At the ML-r2SCAN and r2SCAN+rVV10 level, tetragonal AgTmTe₂ shows a high-frequency dielectric constant of 9.9.